Estimates for ideal, clean interfaces

## LiTl(100) with a Po(100) overlayer
estimated r2SCAN+rVV10 results
work of separation: 1.42 J/m²

## La2Si2O7(001) with an InPS4(100) overlayer
estimated r2SCAN+rVV10 results
work of separation: 1.44 J/m²

## PdCu3(100) with a Ca(110) overlayer
estimated r2SCAN+rVV10 results
work of separation: 2.37 J/m²

## V(110) on PbWO4(101) (scheelite structure)
estimated r2SCAN+rVV10 results
remark: this method failed a lab check: a work of adhesion's change between two substrates
work of separation: 2.14 J/m²

## Y2Ge2O7(001) with a Mg2Sn(110) overlayer
estimated r2SCAN+rVV10 results
work of separation: 1.06 J/m²

## La2BiO2(103) with a Zr(10-11) overlayer
estimated r2SCAN+rVV10 results
work of separation: 2.14 J/m²

## Pbam Bi2Al4O9(100) on P-4m2 AlGaAs2(100) [zincblende (110)]
estimated r2SCAN+rVV10 results
work of separation: 1.28 J/m²

## Th2N2Te(103) with a Zr5Al3C(10-11) overlayer
estimated r2SCAN+rVV10 results
remark: this method failed a lab check: work of separation
work of separation: 1.92 J/m²